Compound; Symmetry; Method; Result
Pnma LaLuO3(001) on I-42m Cu2CdSiTe4(001); -; ML-r2SCAN+rVV10 with HSE06 band edges; conduction offset (film less substrate) 3.25 eV
monoclinic Ag2CdSnTe4; C2, monoclinic; ML-r2SCAN+rVV10; mean sound speed 1.65 km/s
monoclinic Ba8RhPd2Ag; P2/m, monoclinic; ML-r2SCAN; width of hyperbolic range 0.000 eV
monoclinic BeGeAsP; Cc, monoclinic; ML-r2SCAN shifted to the HSE06 gap; birefringence at 589 nm 0.121